K2AcDyO4 [R-3m], 300 K | ML-r²SCAN | lattice thermal conductivity κl in the absence of isotopic disorder: 4 W m-1 K-1
Mg2ZrO4 [C2/m] | ML-r²SCAN | isotope-pure κph at T = 300 K, averaged over directions (BTE, r2SCAN): 13 W m-1 K-1
NaAg3Se2S6 [C2], at 300 K | ML-r²SCAN | lattice thermal conductivity κl in the absence of isotopic disorder: 0.4 W m-1 K-1
FeS2Cl5 [P1] | ML-r²SCAN | isotope-pure κph at T = 300 K, averaged over directions (BTE, r2SCAN): 0.6 W m-1 K-1
ZrTiBi2As2O12 [P2_1/c], 300 K | ML-r²SCAN | lattice thermal conductivity κl in the absence of isotopic disorder: 2.2 W m-1 K-1
Ni2Ge(SO4)2(TeO3)2 [P-1], 300 K | ML-r²SCAN | lattice thermal conductivity κl in the absence of isotopic disorder: 2.7 W m-1 K-1
La2TiO4Se [Pbcm], 300 K | ML-r²SCAN | lattice thermal conductivity κl in the absence of isotopic disorder: 2.9 W m-1 K-1
Zn3Mg(CO3)(PO4) [P2_1/m], 300 K | ML-r²SCAN | lattice thermal conductivity κl in the absence of isotopic disorder: 2.6 W m-1 K-1
SrHf2Ta2Nb2N10 [Amm2], 300 K | ML-r²SCAN | lattice thermal conductivity κl in the absence of isotopic disorder: 7 W m-1 K-1
Ga4GeP2Te [I-4], temperature: 300 | ML-r2SCAN+rVV10 | isotope-pure κph at T = 300 K, averaged over directions (BTE, r2SCAN): 19 W m-1 K-1
Y9Sc2Ga3Te21 [R3], temperature: 300 | ML-r²SCAN | isotope-pure κph at T = 300 K, averaged over directions (BTE, r2SCAN): 0.8 W m-1 K-1
Cu2MgSnSe4 (copper magnesium tin selenide) [I-42m], temperature: 300 | ML-r²SCAN | isotope-pure κph at T = 300 K, averaged over directions (BTE, r2SCAN): 5 W m-1 K-1
Y36W5SeO72 [P-1] | ML-r²SCAN | isotope-pure κph at T = 300 K, averaged over directions (BTE, r2SCAN): 4 W m-1 K-1
Ge2Te3 [P-1], temperature: 300 | ML-r2SCAN+rVV10 | isotope-pure κph at T = 300 K, averaged over directions (BTE, r2SCAN): 0.5 W m-1 K-1
SrZnBeO3 [Cc], at 300 K | ML-r²SCAN | lattice thermal conductivity κl in the absence of isotopic disorder: 5 W m-1 K-1
Cu3AsSe3 [R3c], 300 K | ML-r²SCAN | lattice thermal conductivity κl in the absence of isotopic disorder: 0.8 W m-1 K-1
Ra2TiZrO6 [Fm-3m], at 300 K | ML-r²SCAN | lattice thermal conductivity κl in the absence of isotopic disorder: 5 W m-1 K-1
CdNd3Sn3TaO14 [P3121], temperature: 300 | ML-r²SCAN | isotope-pure κph at T = 300 K, averaged over directions (BTE, r2SCAN): 2.1 W m-1 K-1
GeAs2Te4 [Cm] | ML-r2SCAN+rVV10 | isotope-pure κph at T = 300 K, averaged over directions (BTE, r2SCAN): 1.3 W m-1 K-1
BaSnO2 [Pmmn], temperature: 300 | ML-r²SCAN | isotope-pure κph at T = 300 K, averaged over directions (BTE, r2SCAN): 2.9 W m-1 K-1
Ba2SiSb6 [C2/c] | ML-r²SCAN | isotope-pure κph at T = 300 K, averaged over directions (BTE, r2SCAN): 0.6 W m-1 K-1
BaPtTiO6 [Imm2], 300 K | ML-r²SCAN | lattice thermal conductivity κl in the absence of isotopic disorder: 2.6 W m-1 K-1
Pr4O5Te [P-3m1] | ML-r²SCAN | isotope-pure κph at T = 300 K, averaged over directions (BTE, r2SCAN): 5 W m-1 K-1
MgGaAsS [R3m], temperature: 300 | ML-r²SCAN | isotope-pure κph at T = 300 K, averaged over directions (BTE, r2SCAN): 25 W m-1 K-1
RaSrHfZrO6 [P21], at 300 K | ML-r²SCAN | lattice thermal conductivity κl in the absence of isotopic disorder: 2.3 W m-1 K-1
Ca3PbS4 [P2_1/m] | ML-r²SCAN | isotope-pure κph at T = 300 K, averaged over directions (BTE, r2SCAN): 3.0 W m-1 K-1
YBr2Cl [R-3m], temperature: 300 | ML-r2SCAN+rVV10 | isotope-pure κph at T = 300 K, averaged over directions (BTE, r2SCAN): 1.6 W m-1 K-1
InTlO2 [R-3m], 300 K | ML-r²SCAN | lattice thermal conductivity κl in the absence of isotopic disorder: 5 W m-1 K-1
Ag2LaGaS4 [I-4] | ML-r²SCAN | isotope-pure κph at T = 300 K, averaged over directions (BTE, r2SCAN): 0.5 W m-1 K-1
Rb3Ta4SiIrO13 [Cm], temperature: 300 | ML-r²SCAN | isotope-pure κph at T = 300 K, averaged over directions (BTE, r2SCAN): 2.9 W m-1 K-1
Sr4ZrO6 [P6_3] | ML-r²SCAN | isotope-pure κph at T = 300 K, averaged over directions (BTE, r2SCAN): 2.2 W m-1 K-1
Ba2LiTa3W2O14 [P63/mmc], temperature: 300 | ML-r²SCAN | isotope-pure κph at T = 300 K, averaged over directions (BTE, r2SCAN): 3 W m-1 K-1